Values estimated by a neural network (not simulated directly).

Q: What does ML-r²SCAN give for Mn3Co7Pd15Pt3 (R3m)?
A: The Poisson ratio is 0.338.

Q: What does ML-r²SCAN give for Nb3W5 (P4/mmm)?
A: The Poisson ratio is 0.323.